Machine-learning estimates, not calculations

α-Al2O3 (space group R-3c), Sr substituting for Al next to an O vacancy; ML-HSE06; energy lowering upon pairing, Sr_Al(-1) + v_O(+2) → Sr_Al–v_O(+1) 3.04 eV
β-Si3N4 (space group P63/m), Y at a site normally held by Si with a single Al atom replacing Si as its nearest neighbour; ML-HSE06; binding energy of the 0 complex 0.52 eV
monoclinic ZrO2, Ga-on-Zr substitution and the Co_i defect on neighbouring sites; ML-predicted HSE06; charge-neutral pair binding energy 3.99 eV
o-HfO2 (space group Pca21), complex of Be at a site normally held by Hf and Li occupying one Hf site at nearest-neighbour separation; ML-HSE06; binding energy evaluated at mid-gap -0.58 eV
diamond-cubic Ge (space group Fd-3m), nearest-neighbor pair of interstitial Na and substitutional Mo on the Ge sublattice; ML-estimated HSE06; binding energy (positive if they attract) (Mo_Ge(0) + Na_i(+1) → Mo_Ge–Na_i(+1)) 0.32 eV
wurtzite BeO, complex of S on the O sublattice and substitutional Zn on the Be site at nearest-neighbour separation; estimated HSE06; fixed-charge binding energy for S_O(+1) + Zn_Be(+1) → S_O–Zn_Be(+2) 0.7 eV
bulk 2H-WS2, extra K atom between lattice sites with one Al atom in place of a host W atom as its nearest neighbour; ML-predicted HSE06; binding energy (positive if they attract) (Al_W(-2) + K_i(+1) → Al_W–K_i(-1)) 1.06 eV
rhombohedral LaAlO3 (space group R-3c), P on O's site next to interstitial vanadium (V, which isn't a vacancy); ML-predicted DFT-HSE06; binding energy of the complex (P_O^{1-} + vanadium_i^{2+} -> (P_O–vanadium_i)^{1+}, isolated defects minus complex) 1.15 eV
bixbyite In2O3, lithium in place of one indium atom paired with nitrogen substituting for oxygen; surrogate HSE06; binding energy for E_F pinned at the host's own trapped hole's level 3.48 eV
zinc-blende InP, fluorine atom at an interstitial site beside substitutional strontium on the indium sublattice; ML-HSE06; fixed-charge binding energy (q = 0) 0.76 eV
α-quartz SiO2, Na at a site normally held by Si and Cu at an interstitial site on neighbouring sites; estimated HSE06; binding energy for E_F pinned at the valence band's top 0.25 eV
crystalline InGaZnO4, with Ga and Zn ordered in rows, V_In-V_In pair; estimated HSE06; complex binding energy, v_In(-1) + v_In(0) → v_In–v_In(-1) 1.38 eV
hexagonal BN, Al at a B site paired with substitutional Se on the N sublattice; estimated HSE06; binding energy (positive if they attract) (between neutral defects) 1.49 eV
zinc-blende GaAs, Ga on As's site next to Mg on Ga's site; ML-HSE06; equilibrium binding energy at mid-gap 0.12 eV
HfZrO4 (space group Pc), Ca on Hf's site next to Ta on Hf's site, an ordered alloy; ML-estimated HSE06; binding energy (positive if they attract) (Fermi level at the conduction band's bottom) -0.82 eV
bixbyite Y2O3, Zr atom occupying an Y site beside substitutional C on the Y sublattice; ML-estimated HSE06; energy lowering upon pairing, C_Y(+1) + Zr_Y(+1) → C_Y–Zr_Y(+2) 0.42 eV